Approximate values: calculated results with some random noise added.

Estimated binding energy (positive if they attract) (between neutral defects) for H at an interstitial site complexed with a missing F atom in calcium fluoride (#225) (remark: the atom fills the vacancy) (approximate HSE06): about 4.03 eV.
For B-site Mg complexed with B-site C in c-boron nitride, the binding energy (positive if they attract) (C_B(+1) + Mg_B(0) → C_B–Mg_B(+1)) expected from approximate HSE06 is 0.57 eV.
Turning to a missing In atom complexed with As-site S in CuAu-type InGaAs₂ (an ordered alloy), the approximate HSE06 transition level below conduction band (0/-1) amounts to 0.8 eV.
If approximate r2SCAN+rVV10 is used for the interface between lead(001) and MoSi-ended A15-type trimolybdenum silicide (001), the resulting work of separation is 1.1 J/m².
With the approximate r²SCAN functional, the unrelaxed work of separation for amorphous hafnium silicate covered by crystalline silver (remark: a learned potential made the glass) works out to about 0.3 J/m².
[approximate r²SCAN] The lowest energy found relative to the nearest pair (charge -2, 4.41 Å apart) for N on O's site next to N on O's site in InGaZnO4 (P2/m, an ordered alloy) is 0.0 eV.
In this work, the transition level above valence band (+2/+1) for Al on Si's site next to S on O's site in alpha-quartz SiO2 (P3221) at the approximate PBE0 level is about 2.2 eV.
The table lists the approximate r²SCAN transition level above valence band (+2/-1) for O-site N complexed with Zr-site Hf in monoclinic zirconia as 1.22 eV.
Our approximate HSE06 estimate of the metastable transition level below conduction band (+4/+3) for Zr-site Sc complexed with O-site C in monoclinic zirconia (#14) (remark: C_O–Sc_Zr(+3) has rearranged away from the named sites) is 3.31 eV.
